Approximate values from a learned model for possibly hypothetical materials (not simulated directly)

With ML-r2SCAN+rVV10 with HSE06 band edges, we obtain for a missing As atom (v_As) in Sc₃AsSe₆ (space group #22) (remark: further charges may be stable) a transition level above valence band (+1/0) of 0.31 eV.
Calculations on Se-site Pt (Pt_Se) in Ag₂In₂SeS₃ (space group #5) with ML-r2SCAN+rVV10 with HSE06 band edges (remark: further charges may be stable) yield a transition level above valence band (+1/0) of 0.26 eV.
Calculations on Nb-site Ti (Ti_Nb) in Tl₃NbSe₂S₂ (space group #35) with ML-DFT-HSE06 (remark: further charges may be stable) yield a transition level above valence band (+1/0) of 0.16 eV.
Calculations on O-site F (F_O) in silver sulfite (space group #14) with ML-r2SCAN with HSE06 band edges (remark: further charges may be stable) yield a transition level above valence band (+1/0) of 1.79 eV.
With ML-DFT-HSE06, we obtain for S-site Si (Si_S) in AsS₂ (space group #5) (remark: further charges may be stable) a transition level above valence band (+1/0) of 0.72 eV.
Calculations on Ga-site Cr (Cr_Ga) in InGaP₂ (indium gallium phosphide) (space group #115) with ML-r2SCAN with HSE06 band edges (remark: further charges may be stable) yield a transition level above valence band (+1/0) of 0.33 eV.
With ML-DFT-HSE06, we obtain for In-site Cr (Cr_In) in CdInPSe (space group #160) (remark: further charges may be stable) a transition level above valence band (+1/0) of 0.19 eV.
Calculations on Ga on Sr's site in Sr2GaGeP (space group P21/m) with ML-r2SCAN+rVV10 with HSE06 band edges (remark: further charges may be stable) yield a transition level above valence band (+1/0) of 0.32 eV.
Calculations on Ca-site La (La_Ca) in BaCaO₂ (barium calcium oxide) (space group #62) with ML-DD-RSH-CAM (remark: further charges may be stable) yield a transition level above valence band (+1/0) of 5.54 eV.
Calculations on As-site C (C_As) in Ti₂Ir₂BiAs (titanium iridium bismuth arsenide) (space group #6) with ML-DFT-HSE06 (remark: further charges may be stable) yield a transition level above valence band (+1/0) of 0.21 eV.
With ML-DD-RSH-CAM, we obtain for Te-site I (I_Te) in TeSe₂ (space group #166) (remark: further charges may be stable) a transition level above valence band (+1/0) of 0.39 eV.
Calculations on a Ba-on-As antisite defect (Ba_As) in Ba₂TiAs₂P₁₀ (space group #147) with ML-r2SCAN with HSE06 band edges (remark: further charges may be stable) yield a transition level above valence band (+1/0) of 0.35 eV.